Approximate values from a learned model for materials that may not exist

* CuAu(101)/ScPdSb(110): ML-r²SCAN+rVV10 (remark: this method failed a lab check) separation work 2.21 J/m²
* LaRh2(110)/hexagonal Co(0001): ML-r²SCAN+rVV10 (remark: this method failed a lab check) separation work 3.50 J/m²